Rh2SiIn (P6_3/mmc, no. 194)
functional: ML-DFT-r2SCAN
stiffness matrix element C12: 145 GPa

Np4Ru7Ge6 (Im-3m, no. 229)
functional: ML-DFT-r2SCAN
stiffness matrix element C12: 104 GPa

C10H15NO (P2_1, no. 4)
functional: ML-DFT-r2SCAN
stiffness matrix element C12: 7 GPa

Li3Sn3Ge4Se2I6 (R-3m, no. 166)
functional: ML-DFT-r2SCAN
stiffness matrix element C12: 20 GPa

Li3Te4 (C2/m, no. 12)
functional: ML-r2SCAN+rVV10
stiffness matrix element C12: 21 GPa

Cd5Al2Sn (C2/c, no. 15)
functional: ML-DFT-r2SCAN
stiffness matrix element C12: 44 GPa

Ag4IrPtAu4 (P4/mmm, no. 123)
functional: ML-DFT-r2SCAN
stiffness matrix element C12: 114 GPa

La5MgPt3O16 (P-1, no. 2)
functional: ML-DFT-r2SCAN
stiffness matrix element C12: 105 GPa

Sc6FeZn5 (Immm, no. 71)
functional: ML-DFT-r2SCAN
stiffness matrix element C12: 58 GPa

LaV2Ga2Ir4Ru3 (Pmm2, no. 25)
functional: ML-DFT-r2SCAN
stiffness matrix element C12: 152 GPa

Ag2VSe4 (I-42m, no. 121)
functional: ML-r2SCAN+rVV10 and r2SCAN
stiffness matrix element C12: 18 GPa

Nb4Ga3 (P6/mmm, no. 191)
functional: ML-DFT-r2SCAN
stiffness matrix element C12: 107 GPa

LaRh9Al2 (I41/amd)
functional: ML-DFT-r2SCAN
stiffness matrix element C12: 161 GPa

Y2NiZn8 (P4/mmm)
functional: ML-DFT-r2SCAN
stiffness matrix element C12: 49 GPa

YSb3Se6 (P2_1/c, no. 14)
functional: ML-r2SCAN+rVV10 and r2SCAN
stiffness matrix element C12: 21 GPa

Na3ThTiV3Sn2O17 (P-1, no. 2)
functional: ML-DFT-r2SCAN
stiffness matrix element C12: 48 GPa

MnPd6Au2 (P-1, no. 2)
functional: ML-DFT-r2SCAN
stiffness matrix element C12: 146 GPa

IrAl3Ge4 (Pm)
functional: ML-DFT-r2SCAN
stiffness matrix element C12: 70 GPa

Rb2O3 (Fdd2, no. 43)
functional: ML-DFT-r2SCAN
stiffness matrix element C12: 19 GPa

ZrAg4As4 (I4/mmm, no. 139)
functional: ML-DFT-r2SCAN
stiffness matrix element C12: 61 GPa

Zr4C3 (I4/mmm, no. 139)
functional: ML-DFT-r2SCAN
stiffness matrix element C12: 96 GPa

ZnIrNbSe6 (P42nm)
functional: ML-DFT-r2SCAN
stiffness matrix element C12: 41 GPa

NiIrMgAg (F-43m, no. 216)
functional: ML-DFT-r2SCAN
stiffness matrix element C12: 140 GPa

SrNi2Ga5 (Immm, no. 71)
functional: ML-DFT-r2SCAN
stiffness matrix element C12: 57 GPa

Ir4Ga11 (P-1, no. 2)
functional: ML-DFT-r2SCAN
stiffness matrix element C12: 92 GPa

AgCuAl3 (P3m1, no. 156)
functional: ML-DFT-r2SCAN
stiffness matrix element C12: 77 GPa

LaMg2Ga16C12 (P-31m)
functional: ML-DFT-r2SCAN
stiffness matrix element C12: 75 GPa

GdCuZn2 (Cmcm)
functional: ML-DFT-r2SCAN
stiffness matrix element C12: 53 GPa

Ca8Ni7Ag7Sn7 (Imma)
functional: ML-DFT-r2SCAN
stiffness matrix element C12: 47 GPa

Ba3CoAu2 (P4/mmm, no. 123)
functional: ML-DFT-r2SCAN
stiffness matrix element C12: 22 GPa

ScCr2Si2C (P4/mmm, no. 123)
functional: ML-DFT-r2SCAN
stiffness matrix element C12: 97 GPa

Mn3Al21Cu7Pd (Cmce, no. 64)
functional: ML-DFT-r2SCAN
stiffness matrix element C12: 62 GPa